Estimated by a model fitted to DFT

## cubic ScF<sub>3</sub> (100) grown on tetragonal BaZrN<sub>2</sub> (001)
ML-r2SCAN+rVV10 results
work of separation: 0.43 J/m²